Crystal & Space group & Theory & Result \\
\hline
Cu$_2$MgSnSe$_4$ & I$\bar{4}$, no. 82 & ML-r²SCAN and r²SCAN+rVV10 & high-frequency dielectric constant 10.7 \\
Ba$_5$NbIn$_2$Cu$_3$Se$_9$S$_3$ & R3m, no. 160 & ML-r²SCAN & high-frequency dielectric constant 6.73 \\
Rb3Y2NpSn3Se9 & Cm & ML-r²SCAN & high-frequency dielectric constant ε$_∞$ (r2SCAN) 7.84 \\
HgWO$_3$F$_2$ & P2$_1$/m, no. 11 & ML-r²SCAN & high-frequency dielectric constant 3.70 \\
Li19Zr9CN17 & Cm & ML-r²SCAN & high-frequency dielectric constant 6.97 \\
NH$_4$SbCl$_6$ & C2/c, no. 15 & ML-r²SCAN & high-frequency dielectric constant ε$_∞$ (r2SCAN) 3.07 \\
Li3CaYGeN4 & C2/m & ML-r²SCAN & high-frequency dielectric constant ε$_∞$ (r2SCAN) 5.41 \\
BiZrO4 & P-1 & ML-HSE & high-frequency dielectric constant 5.26 \\
Rb$_2$Mo$_4$O$_{13}$ & C2/c, no. 15 & ML-r²SCAN & high-frequency dielectric constant ε$_∞$ (r2SCAN) 3.27 \\
SrFe$_2$O$_4$ & C2/m, no. 12 & ML-r²SCAN & high-frequency dielectric constant ε$_∞$ (r2SCAN) 4.38 \\
LiSbO$_3$ & Pccn, no. 56 & ML-r²SCAN & high-frequency dielectric constant ε$_∞$ (r2SCAN) 3.65 \\
CuIrS2 & R-3m & ML-HSE & high-frequency dielectric constant 8.7 \\
Li2YPaF10 & P-42c & ML-r²SCAN & high-frequency dielectric constant 2.39 \\
RbLuF$_4$ & P2$_1$, no. 4 & ML-r²SCAN & high-frequency dielectric constant ε$_∞$ (r2SCAN) 2.14 \\
ordered CaSe$_{0.75}$S$_{0.25}$ & R3m, no. 160 & ML-HSE & high-frequency dielectric constant 3.44 \\
Cs$_2$PbSe$_2$ & P2$_1$/c, no. 14 & ML-HSEsol & high-frequency dielectric constant 4.58 \\